| formula | space group | case | theory | remark | result |
|---|---|---|---|---|---|
| BaSrCoN2 | C2/m | (311) surface | ML-r2SCAN | - | surface energy γ 0.55 J/m2 |
| CuBe4CoO6 | R-3m | (0001) surface, from the bulk band edges | ML-HSE06 | - | ionisation energy 5.40 eV |
| orthorhombic SiTi2 | Pnma | - | ML-r2SCAN | - | heat of formation -0.65 eV atom⁻¹ |
| rhombohedral Ag3P2Rb3 | R-3m | vacant Ag site, in the growth that favours it most | ML-r2SCAN with HSE06 band edges | further charges may be stable | defect formation enthalpy with the Fermi energy at midgap 1.07 eV |